Machine-learning estimates, not calculations

* film of tetragonal YSi2 (001) on cubic Ir2P (100): ML-estimated r2SCAN+rVV10 work of interfacial separation 6.9 J m⁻²
* film of cubic Ir2P (110) on orthorhombic NiB (111): ML-estimated r2SCAN+rVV10 work of interfacial separation 3.3 J m⁻²
* Cmcm HfTe5(021) on Pbcm TlF(001): ML-estimated r2SCAN+rVV10 (remark: this method failed a lab check: work of separation) work of interfacial separation 0.3 J m⁻²
* R-3m Bi3Se4(0001) on Im-3m Fe(110): ML-estimated r2SCAN+rVV10 work of interfacial separation 2.4 J m⁻²